glassy Fe73Zr11N16 by ML-DFT (r2SCAN) (remark: a learned potential made the glass; the modulus is about 15% above a fully relaxed glass's) => elastic modulus 141 GPa
amorphous Ge28Te63Se9 by ML-r2SCAN+rVV10 (remark: a learned potential made the glass) => elastic modulus 20.1 GPa